Values estimated by a neural network (not calculations):

[ML-DFT-r2SCAN] LaScCo4Ni2SbAs in R-3m, (01-12) surface: E_surf = 1.4 J/m2
[ML-DFT-r2SCAN] K2Ag2NpS4 in #12: electronic dielectric constant = 5.7
[ML-RPBE] SrCu6Sb4 in #174, (0001) slab: E_ads(O) from RPBE = 0.4 eV
[ML-DFT-r2SCAN] Rh2YSb in #31: shear modulus G = 45 GPa